Estimated by a model fitted to DFT

[ML-estimated HSE06] zinc-blende AlAs, nearest-neighbor pair of tungsten in place of one aluminum atom and a C_As substitution: binding energy (positive if they attract) (C_As(-1) + W_Al(+1) → C_As–W_Al(0)) = 0.65 eV
[ML-HSE06] wurtzite AlN (P63mc), nearest-neighbor pair of a missing nitrogen atom and niobium in place of one aluminum atom: binding energy for all-neutral constituents = 2.6 eV
[estimated HSE06] Hf0.5Zr0.5O2 in hafnia's polar orthorhombic form, with Hf and Zr in alternate (001) planes, interstitial N atom paired with the F_O substitutional defect at nearest-neighbour distance: binding energy (attraction positive) for F_O(+1) + N_i(+2) → F_O–N_i(+3) = -0.16 eV
[ML-predicted HSE06] BN (F-43m), extra, interstitial Li atom beside a F interstitial: pair binding energy at total charge +1 = 0.92 eV
[surrogate HSE06] indium phosphide, interstitial vanadium diffusion, q = +2: migration barrier = 1.43 eV
[ML-estimated HSE06] alpha-quartz SiO2, Sn on Si's site next to a vacancy of Si: binding energy for all-neutral constituents = 1.53 eV
[surrogate HSE06] α-Al2O3, Ba on Al's site next to Si on O's site: binding energy (positive if they attract) (Ba_Al(-1) + Si_O(+6) → Ba_Al–Si_O(+5)) = 5.68 eV
[ML-estimated HSE06] wurtzite GaN (P63mc), Mn_Ga-Y_Ga complex: binding energy (positive if they attract) (Mn_Ga(-1) + Y_Ga(0) → Mn_Ga–Y_Ga(-1)) = 0.08 eV
[ML-HSE06] wurtzite ZnO (P63mc), Y on Zn's site next to interstitial H: pair binding energy for a Fermi level at mid-gap = -0.4 eV
[estimated HSE06] rutile SnO2, C_O-Ga_Sn complex: pair binding energy (C_O(+6) + Ga_Sn(-1) → C_O–Ga_Sn(+5)) = 3.78 eV
[estimated HSE06] monoclinic ZrO2, nearest-neighbour pair of interstitial Li and the Ta_Zr substitutional defect: binding energy of the pair in charge state +2 = -0.09 eV
[ML-predicted r2SCAN] ZnTe (F-43m), Zr interstitial, q = 0, zinc-blende: kinetic barrier to long-range diffusion = 1.39 eV